Task: estimate the ML-r2SCAN+rVV10 result for a stack of two NbTe2 monolayers (remark: this method failed a lab check).
Answer: work of separation 0.452 J/m²

Task: estimate the ML-r2SCAN+rVV10 result for a stack of two ThTe2Br2 monolayers (remark: this method failed a lab check).
Answer: work of separation 0.229 J/m²

Q: What does ML-r2SCAN+rVV10 give for a stack of two NiC2N2Te2 monolayers (remark: this method failed a lab check)?
A: The work of separation is 0.256 J/m².

Q: What does ML-r2SCAN+rVV10 give for a stack of two ZrCl2 monolayers (remark: this method failed a lab check)?
A: The work of separation is 0.251 J/m².

Q: What does ML-r2SCAN+rVV10 give for a stack of two Sb2NiSe6 monolayers (remark: this method failed a lab check)?
A: The work of separation is 0.314 J/m².

Task: estimate the ML-r2SCAN+rVV10 result for a stack of two MnBr2 monolayers (remark: this method failed a lab check).
Answer: work of separation 0.195 J/m²

Task: estimate the ML-r2SCAN+rVV10 result for bilayer CaMgP2Se6 (remark: this method failed a lab check).
Answer: work of separation 0.222 J/m²

Q: What does ML-r2SCAN+rVV10 give for a stack of two Pd2SbTe2 monolayers (remark: this method failed a lab check)?
A: The work of separation is 0.591 J/m².

Task: estimate the ML-r2SCAN+rVV10 result for a stack of two CuC2NH2Br monolayers (remark: this method failed a lab check).
Answer: work of separation 0.269 J/m²

Task: estimate the ML-r2SCAN+rVV10 result for bilayer Sb2Se2S (remark: this method failed a lab check).
Answer: work of separation 0.297 J/m²

Task: estimate the ML-r2SCAN+rVV10 result for a stack of two YTe5 monolayers (remark: this method failed a lab check).
Answer: work of separation 0.329 J/m²

Q: What does ML-r2SCAN+rVV10 give for bilayer Sr2CuO2Cl2 (remark: this method failed a lab check)?
A: The work of separation is 0.332 J/m².

Q: What does ML-r2SCAN+rVV10 give for bilayer TaP2 (remark: this method failed a lab check)?
A: The work of separation is 0.437 J/m².

Q: What does ML-r2SCAN+rVV10 give for a stack of two AgTe2I monolayers (remark: this method failed a lab check)?
A: The work of separation is 0.316 J/m².

Q: What does ML-r2SCAN+rVV10 give for a stack of two TaNi2TeSe monolayers (remark: this method failed a lab check)?
A: The work of separation is 0.366 J/m².

Task: estimate the ML-r2SCAN+rVV10 result for a stack of two Ca3Cu2O4Br2 monolayers (remark: this method failed a lab check).
Answer: work of separation 0.301 J/m²

Q: What does ML-r2SCAN+rVV10 give for a stack of two Ca3Ni2O4I2 monolayers (remark: this method failed a lab check)?
A: The work of separation is 0.285 J/m².

Task: estimate the ML-r2SCAN+rVV10 result for bilayer PdSeS (remark: this method failed a lab check).
Answer: work of separation 0.413 J/m²

Task: estimate the ML-r2SCAN+rVV10 result for a stack of two CdMn4H2O4(H2O)2 monolayers (remark: this method failed a lab check).
Answer: work of separation 0.535 J/m²

Q: What does ML-r2SCAN+rVV10 give for a stack of two TiF2 monolayers (remark: this method failed a lab check)?
A: The work of separation is 0.266 J/m².

Q: What does ML-r2SCAN+rVV10 give for a stack of two Ta3CrSe8 monolayers (remark: this method failed a lab check)?
A: The work of separation is 0.347 J/m².

Q: What does ML-r2SCAN+rVV10 give for a stack of two GaNLi3Cl3 monolayers (remark: this method failed a lab check)?
A: The work of separation is 0.257 J/m².

Q: What does ML-r2SCAN+rVV10 give for bilayer VOI2 (remark: this method failed a lab check)?
A: The work of separation is 0.258 J/m².

Q: What does ML-r2SCAN+rVV10 give for a stack of two RuOCl2 monolayers (remark: this method failed a lab check)?
A: The work of separation is 0.270 J/m².

Task: estimate the ML-r2SCAN+rVV10 result for bilayer SnI2 (remark: this method failed a lab check).
Answer: work of separation 0.186 J/m²

Task: estimate the ML-r2SCAN+rVV10 result for a stack of two LuTe3 monolayers (remark: this method failed a lab check).
Answer: work of separation 0.391 J/m²

Task: estimate the ML-r2SCAN+rVV10 result for the ZnIr2S4 bilayer (space group No. 160) (remark: this method failed a lab check).
Answer: work of separation 0.441 J/m²

Task: estimate the ML-r2SCAN+rVV10 result for bilayer CoTe (remark: this method failed a lab check).
Answer: work of separation 0.368 J/m²

Q: What does ML-r2SCAN+rVV10 give for a stack of two YSiBr monolayers (remark: this method failed a lab check)?
A: The work of separation is 0.255 J/m².

Task: estimate the ML-r2SCAN+rVV10 result for a stack of two Ta4Co2PdSe12 monolayers (remark: this method failed a lab check).
Answer: work of separation 0.340 J/m²

Q: What does ML-r2SCAN+rVV10 give for a stack of two HfZrS4 monolayers (remark: this method failed a lab check)?
A: The work of separation is 0.274 J/m².

Q: What does ML-r2SCAN+rVV10 give for a stack of two Mo6AgSe6 monolayers (remark: this method failed a lab check)?
A: The work of separation is 0.360 J/m².